Machine-learning estimates, not calculations

ML-r2SCAN+rVV10 gives I4/mcm Zr2Si(211) on Cmcm YGe(001) a work of interfacial separation of 2.2 J/m^2.

ML-r2SCAN+rVV10 gives orthorhombic FeB (001)/cubic LaZn (110) a work of interfacial separation of 2.9 J/m^2.

ML-r2SCAN+rVV10 gives rutile RuO$_2$ (110)/cubic TiC (100) a work of interfacial separation of 2.7 J/m^2.

ML-r2SCAN+rVV10 gives hexagonal PtSn (10-10)/L21 Co$_2$FeAl (100) a work of interfacial separation of 2.9 J/m^2.

ML-r2SCAN+rVV10 predicts that P63/mmc Ho(0001) on R-3m RbHoS2(11-20) (remark: this method failed a lab check: work of separation) has a work of interfacial separation of 1.3 J/m^2.

ML-r2SCAN+rVV10 gives cubic MgPd (110)/hexagonal NbSi$_2$ (10-10) a work of interfacial separation of 2.4 J/m^2.

ML-r2SCAN+rVV10 gives the La (111)/Li$_3$PO$_4$ (010) (lithiophosphate structure) interface (remark: this method failed a lab check: a work of adhesion's change between two substrates) a work of separation (WoS) of 0.8 J/m^2.

ML-r2SCAN+rVV10 gives trigonal Sc$_2$C (10-10)/palmierite-type Sr$_3$V$_2$O$_8$ (0001) (remark: this method failed a lab check: work of separation) a work of interfacial separation of 1.6 J/m^2.

ML-r2SCAN+rVV10 predicts that Cmcm CaTi2O4(010) on Fm-3m Mg2Si(111) (remark: this method failed a lab check: work of separation) has a work of interfacial separation of 1.2 J/m^2.

ML-r2SCAN+rVV10 predicts that hexagonal Hf$_2$S (0001)/cubic LaB$_6$ (111) has a work of interfacial separation of 3.2 J/m^2.

ML-r2SCAN+rVV10 predicts that cubic NdB$_6$ (111)/rhombohedral LiRhO$_2$ (0001) (remark: this method failed a lab check: work of separation) has a work of interfacial separation of 1.2 J/m^2.

ML-r2SCAN+rVV10 predicts that the Cu (001)/AlN (10−10) (wurtzite structure) interface (remark: this method failed its lab check) has a work of separation (WoS) of 2.2 J/m^2.

ML-r2SCAN+rVV10 predicts that P-6m2 NbN(10-11) on P-3m1 SnSe2(0001) (remark: this method failed a lab check: work of separation) has a work of interfacial separation of 2.8 J/m^2.

ML-r2SCAN+rVV10 predicts that TiSi$_2$ (010) [Fddd]/CrB-type TaB (111) has a work of interfacial separation of 3.8 J/m^2.

ML-r2SCAN+rVV10 predicts that the Na (110)/Si-ended V$_3$Si (111) (A15 structure) interface (remark: this method has passed no lab check, and failed one on pairs that react) has a work of separation (WoS) of 1.3 J/m^2.

ML-r2SCAN+rVV10 predicts that P6/mmm YGa2(10-11) on Cmcm ScGe2(010) has a work of interfacial separation of 2.2 J/m^2.

ML-r2SCAN+rVV10 gives Cmcm NiB(110) on P6/mmm FeSn(10-10) a work of interfacial separation of 2.3 J/m^2.

ML-r2SCAN+rVV10 gives Fdd2 Sr3As4(110) on I-4 ZnAl2Te4(100) a work of interfacial separation of 0.8 J/m^2.

ML-r2SCAN+rVV10 predicts that monoclinic As$_2$S$_3$ (010)/tetragonal K$_2$PdCl$_4$ (201) has a work of interfacial separation of 0.2 J/m^2.

ML-r2SCAN+rVV10 gives tetragonal Mo$_3$B$_2$ (100)/hexagonal Nb$_3$S$_4$ (10-10) a work of interfacial separation of 2.3 J/m^2.

ML-r2SCAN+rVV10 predicts that Im-3m Li(110) on Pnnm RuAs2(010) (remark: this method failed a lab check: work of separation) has a work of interfacial separation of 2.1 J/m^2.

ML-r2SCAN+rVV10 gives triclinic Nb$_2$Se$_9$ (001)/tetragonal SrHCl (001) a work of interfacial separation of 0.2 J/m^2.

ML-r2SCAN+rVV10 gives monoclinic ZnV$_2$O$_6$ (001)/rhombohedral CdCl$_2$ (0001) a work of interfacial separation of 0.2 J/m^2.

ML-r2SCAN+rVV10 predicts that hexagonal WN (0001)/hexagonal VB$_2$ (10-11) has a work of interfacial separation of 5.5 J/m^2.